crystal & symmetry & theory & remark & result \\
\hline
a-SiTiON (31.1 at.% Si, 4.6 at.% Ti, 50.2 at.% O and 14.1 at.% N) & - & ML-r2SCAN & a learned potential made the glass & energy of formation per atom -2.4 eV/atom \\
(100)-oriented Na$_{4}$SiTe$_{4}$ surface & P$\bar{4}$3m & ML-r2SCAN & - & ionization potential 4.7 eV \\